Machine-learning estimates, not calculations

| crystal | symmetry | case | method | result |
|---|---|---|---|---|
| alpha-quartz silica | P3221 | interstitial Cr atom neighboring an interstitial N atom | ML-HSE06 | binding energy (positive if they attract) (Fermi level at the valence band's top) -2.29 eV |
| 4H-silicon carbide | - | B atom occupying a C lattice site neighboring an interstitial N atom | ML-predicted HSE06 | binding energy (positive if they attract) (B_C(-1) + N_i(+1) → B_C–N_i(0)) 1.85 eV |
| alpha-gallium nitride | - | N on the Ga site neighboring an interstitial O atom | estimated HSE06 | binding energy (positive if they attract) (N_Ga(0) + O_i(-2) → N_Ga–O_i(-2)) 1.66 eV |
| h-boron nitride | P63/mmc | Sn atom occupying a B lattice site neighboring an interstitial Cr atom | ML-HSE06 | binding energy (positive if they attract) (Fermi level at the valence band's top) -1.43 eV |